Estimates, from a fitted model

Columns: ML-estimated forbidden gap [eV]; ML-estimated formation energy [eV/atom]
BaWO3.76N0.24, 3.73, -2.7
BaAg2Ge0.95Si0.05S4, 2.07, -0.9
As₄In₂O₁₄Sr, 3.57, -1.8
Al₀.₈Ga₄O₉Sc₁.₂, 5.21, -2.8
Cd₃.₆Zn₀.₄GeS₆Co₀.₀₀₅, 2.60, -0.70
beryllium diphosphide, 1.70, -0.44
CrNaP₂S₇, 1.67, -0.66
Tl4SnI6, 2.13, -0.60
Al2In0.02Ag2Bi1.98S3Cl8, 2.17, -1.1
P-43m Ni3VS3.71Se0.29, 0.64, -0.66
AlCd₃Mg₂Na₅Se₉, 2.66, -1.1
Ni₀.₉₉Bi₀.₀₁O, 3.74, -1.2
R3̄m Bi₂Se₂.₇₆Rh₀.₂₄, 0.43, -0.32
GeS₀.₉Se₀.₁, 1.55, -0.34
LaRb₃Sb₂Se₈Zn₂, 1.78, -1.1
Ba₂.₇Sr₀.₃FeS₄Cl, 1.63, -2.0
CuGePSe, 1.23, -0.23
Pnma NdP₀.₃As₀.₇S, 1.01, -1.7
R-3m K2Ba(SeO4)2, 5.06, -1.8
Ru₀.₉₇Ir₀.₀₃Se₂, 0.84, -0.57
Li₀.₅Zn₀.₅Ge₀.₄Ga₁.₆N₃, 3.09, -0.57
Br₁₂OsSe₂, 1.74, -0.27
Co₃LiTe₄Ti, 0.31, -0.51
Mn₀.₉₂Mg₀.₀₈GeO₂, 2.55, -1.7
EuGeRbS₄, 1.74, -1.4
Ba₃In₂IrO₉, 1.19, -2.2
AsBr₂Ce₃S₅, 2.30, -1.9
Sr3SbAs, 1.18, -1.2
AgAlSe₁.₆S₀.₄, 2.71, -0.76
CCl₂Sb₂, 1.91, -0.07
CuScSe₇Y₃, 1.29, -1.8
Cs₃NaSe₈Sn₃, 2.13, -0.9